* Zr3TiO8 (Cm), Zr and Ti on each other's sites, charge: 0: ML-r²SCAN swap energy ΔE_swap for two nearby atoms -0.16 eV
* Au(001) on ThO2(111) (fluorite structure): ML-r2SCAN+rVV10 (remark: this method failed a lab check) work of separation (WoS) 0.84 J/m^2
* Ti(0001) on LaInO3(001) (orthorhombic perovskite structure): ML-r2SCAN+rVV10 with HSE06 band edges Ec − EF at the interface 0.65 eV
* PtPdNi (Pnma, orthorhombic), (001) face: ML-r²SCAN work function φ 4.91 eV
* SnAgAuTe₄ (I4̄, tetragonal): ML-r²SCAN formation energy -0.09 eV atom⁻¹
* Rh₂Ir₃B₂ (C2/m, monoclinic): ML-r²SCAN compression modulus 291 GPa
* Ir(111) on Ti-ended Ti5Si3(10−11) (Mn5Si3 structure): ML-r2SCAN+rVV10 (remark: this method failed a lab check) work of separation (WoS) 5.19 J/m^2
* Ag6SeSCl2 (P1): ML-r²SCAN formation energy -0.30 eV atom⁻¹
* TiAl in contact with diamond (110): ML-r²SCAN interface energy 2.66 J/m^2
* Ga₂SbSe₄ (P4/nnc, tetragonal), N-for-Se substitution (N_Se), in the growth that favours it most: ML-r2SCAN+rVV10 with HSE06 band edges (remark: further charges may be stable) formation energy ΔEf with the Fermi level at the center of the bandgap 1.91 eV
* HfGe in contact with H-terminated diamond (110): ML-r2SCAN with HSE06 band edges (remark: this method failed a lab check) Ec − EF at the interface 4.84 eV
* Au₆Ag₂In₁₂Ca₃Ba₂ (P6/mmm, hexagonal): ML-r²SCAN Drude plasma energy ħΩ_p 3.89 eV
* ZrGa₂ in contact with InP (100): ML-r²SCAN interface energy 0.37 J/m^2
* SnCu₇Dy₁₆H₁₆N₂₄ (P2, monoclinic): ML-r2SCAN+rVV10 (remark: 4f levels left out) estimated energy band gap 0.00 eV
* Sb (0001)/brookite-type TiO₂ (001) stack: ML-r2SCAN+rVV10 (remark: this method failed a lab check) work of separation (WoS) 0.32 J/m^2
* monolayer MoTe2 on Pd(110): ML-r2SCAN+rVV10 unrelaxed separation energy per unit area 1.70 J/m^2
* orthorhombic SrSi₆N₈ (100) covered by rhombohedral Bi₂Se₃ (0001): ML-r2SCAN+rVV10 with HSE06 band edges barrier height for holes going from Bi₂Se₃ to SrSi₆N₈ 1.38 eV
* Na₂CoH₂P₂O₆ (P2₁2₁2₁, orthorhombic): ML-r2SCAN+rVV10 compression modulus 45.6 GPa
* Pt (001)/BaO (001) stack: ML-r2SCAN+rVV10 with HSE06 band edges Ec − EF at the interface 1.65 eV
* Sn₂Mg₂Sr (P4/nmm, tetragonal): ML-r²SCAN modulus of rigidity (G) 22.9 GPa
* Rh₃PdGaNd₂Ba (R3̄m, rhombohedral): ML-r²SCAN compression modulus 75 GPa
* InAlP (In fraction 0.375)/MgSTe (Te fraction 0.25) heterojunction on AlAs₀.₆₈₇₅P₀.₃₁₂₅(001): ML-HSE06 with spin–orbit coupling (remark: this method failed a lab check) barrier height for electrons going from In₀.₃₇₅Al₀.₆₂₅P to MgS₀.₇₅Te₀.₂₅ 0.31 eV
* HgAg₄P₁₂ (P2₁/c, monoclinic), (010) face, from the bulk band edges: ML-r²SCAN ionisation energy 5.01 eV
* tetragonal ZrO₂ (001) covered by rhombohedral NaHF₂ (112̄0): ML-r2SCAN+rVV10 with HSE06 band edges barrier height for holes going from NaHF₂ to ZrO₂ -2.55 eV
* I4/mcm Hf2Ge(211) on C2/c PrNbO4(110): ML-r2SCAN+rVV10 with HSE06 band edges (remark: this method failed a lab check; 4f levels left out) Ec − EF at the interface 0.94 eV
* rocksalt LiI: ML-r2SCAN+D4 (remark: without LO-TO splitting) top zone-centre optical mode 162 1/cm
* Nb₃Sn in contact with N-terminated diamond (100): ML-r²SCAN interface energy 2.33 J/m^2
* LaZn in contact with Ge (110): ML-r2SCAN with HSE06 band edges (remark: this method failed a lab check) Ec − EF at the interface 0.60 eV
* AmBa₂K₃O₆ (C2/m, monoclinic): ML-r2SCANh formation energy -2.36 eV atom⁻¹
* Rh(111) on Pd2Si(10−11) (Fe2P structure): ML-r2SCAN+rVV10 (remark: this method failed a lab check) work of separation (WoS) 3.50 J/m^2
* MnCoLiRbSe₃ (C2/m, monoclinic): ML-HSE06 estimated energy band gap 2.20 eV
* PbTlO₃ (R3̄, rhombohedral), (Tl_Pb + Pb_Tl) defect complex, charge: 0: ML-r²SCAN swap energy ΔE_swap for two nearby atoms 0.08 eV